These calculated values have been blurred a little, so none is exact

1. A-La2O3, Al on La's site next to a vacancy of La: approximate HSE06 (remark: the host may rearrange around Al_La–v_La(0); Al_La–v_La can rearrange into a lower defect; the host may rearrange around v_La(0)) neutral-state association energy 0.63 eV